Estimates, from a fitted model

# ML-estimated atomic volume [Å³ per atom]; ML-estimated heat conductivity [W/mK]; ML-estimated indentation hardness [gigapascals]; ML-estimated linear thermal expansion coefficient [×10⁻⁶ K⁻¹]; ML-estimated tensile modulus [GPa]
Ge2 H4 K4 Mo5 O23 is 14.25, 1.36, 2.94, 23.7, 47.4
C6 F6 Mn1 N2 Se1 is 15.11, 1.69, 1.67, 22.7, 16.9
Br2 Mo1 N2 O4 Pd4 is 17.67, 2.79, 3.49, 13.4, 49.3
Sr4Co3S6F4 (Pnma) is 18.30, 1.84, 3.36, 15.8, 84
CoH9C4N3Cl2 is 10.95, 2.20, 1.66, 23.9, 24.7
Ba1 Bi2 O9 V2 is 15.04, 1.45, 3.63, 10.6, 75
H7C12Se is 10.98, 3.50, 2.04, 33.6, 11.7
Ge2 P2 Tm5 is 22.6, 3.31, 5.5, 10.9, 126
As2 H4 O10 Zn3 is 11.00, 2.37, 3.70, 8.9, 73
Cl7 Nb1 Sr1 is 26.9, 0.89, 1.20, 26.1, 24.3
C6 Cs2 Nb6 Os1 Zn1 is 16.24, 10.7, 9.8, 9.2, 171
Be1 Ir1 is 10.79, 116, 5.7, 8.3, 333
ErCu2Si2Ir5 is 14.55, 10.0, 9.3, 8.4, 236
As1 F9 K4 O4 Sn2 is 15.70, 1.32, 1.66, 25.0, 43.0
Cu1 Li1 S4 Sm2 is 20.4, 1.35, 3.07, 13.7, 84
Bi3 I1 O4 is 19.88, 1.16, 1.95, 17.0, 62
H2 I2 O9 Rb1 Sb1 (P2_1) is 14.81, 0.75, 2.22, 28.7, 39.4
Sr3Cl2O2 is 21.5, 2.50, 2.02, 18.2, 75
Fe23 Ti6 (Fm-3m) is 12.53, 21.7, 6.4, 11.4, 200
Ag2CuGe4O10 (P21/m) is 12.42, 2.65, 5.9, 7.6, 85
F2 K2 O3 Te1 (Pnma) is 16.35, 1.37, 1.46, 28.3, 43.7
WC4F6O4 is 13.66, 1.70, 2.34, 25.6, 19.2
Ge4 H2 Na3 O12 V1 (P-1) is 12.31, 2.24, 5.1, 11.6, 76
Cl12 Ge1 S2 is 28.4, 1.04, 0.69, 31.6, 11.8